Surrogate-model predictions

orthorhombic Si2N2O (disilicon dinitride oxide) [Cmc2_1, #36], Y(Si)–Sr(Si) pair by estimated DFT-HSE06 -> E_b for p-type limit, E_F = E_v (> 0 is attractive) 0.99 eV
beta-Ga2O3 [C2/m], vacancy of Ga next to interstitial C by ML-predicted DFT-HSE06 -> E_b for (V(Ga)-C(i))^+ from V(Ga)^- + C(i)^2+ (> 0 is attractive) 4.18 eV
low quartz (silica), Li(i)–V(O) pair by ML-predicted DFT-HSE06 -> E_b for (V(O)-Li(i))^+ from V(O)^0 + Li(i)^+ (> 0 is attractive) -0.11 eV
cubic BN (boron nitride) [F-43m, #216], Si(N)–Ca(B) pair by ML-estimated DFT-HSE06 -> E_b for (Ca(B)-Si(N))^+ from Ca(B)^0 + Si(N)^+ (> 0 is attractive) 2.95 eV
α-alumina [R-3c, #167], Te(O)–F(O) pair by surrogate DFT-HSE06 -> E_b for (F(O)-Te(O))^- from F(O)^- + Te(O)^0 (> 0 is attractive) 1.39 eV
w-aluminum nitride, W(Al)–Ti(Al) pair by estimated DFT-HSE06 -> E_b for (Ti(Al)-W(Al))^2- from Ti(Al)^- + W(Al)^- (> 0 is attractive) 0.5 eV
monoclinic hafnium oxide, Mn(i)–W(Hf) pair by ML-estimated DFT-HSE06 -> E_b for (W(Hf)-Mn(i))^0 from W(Hf)^0 + Mn(i)^0 (> 0 is attractive) 0.54 eV
tungstenite (tungsten disulfide) [P6_3/mmc, #194], Ti(W)–Ta(W) pair by ML-estimated DFT-HSE06 -> E_b for (Ta(W)-Ti(W))^- from Ta(W)^- + Ti(W)^0 (> 0 is attractive) -0.05 eV
monoclinic ZrO2 [P21/c], Hf on Zr's site next to interstitial Na by ML-DFT-HSE06 -> E_b for (Hf(Zr)-Na(i))^- from Hf(Zr)^0 + Na(i)^- (> 0 is attractive) 0.08 eV
β-silicon nitride [P6_3/m, #176], P(Si)–Fe(Si) pair by surrogate DFT-HSE06 -> E_b for n-type limit, E_F = E_c (> 0 is attractive) -1.64 eV
α-SnO [P4/nmm], vacancy of O next to interstitial Li by ML-predicted DFT-HSE06 -> E_b for (V(O)-Li(i))^+ from V(O)^0 + Li(i)^+ (> 0 is attractive) 0.54 eV
zinc-blende ZnSe [F-43m], As on Se's site next to Mo on Zn's site by ML-DFT-HSE06 -> E_b for neutral defects (> 0 is attractive) 1.69 eV
rutile germanium dioxide, C(i)–F(O) pair by ML-DFT-HSE06 -> E_b for (F(O)-C(i))^5+ from F(O)^+ + C(i)^4+ (> 0 is attractive) -1.42 eV
4H-silicon carbide, Cr(i)–V(Si) pair by ML-predicted DFT-HSE06 -> E_b for (V(Si)-Cr(i))^+ from V(Si)^0 + Cr(i)^+ (> 0 is attractive) 3.81 eV
diamond-cubic Ge [Fd-3m], Si on Ge's site next to interstitial N by surrogate DFT-HSE06 -> E_b for neutral defects (> 0 is attractive) 0.49 eV
cubic zinc telluride, H(i)–Mn(Zn) pair by ML-estimated DFT-HSE06 -> E_b for E_F = E_v + E_g/2 (> 0 is attractive) 0.63 eV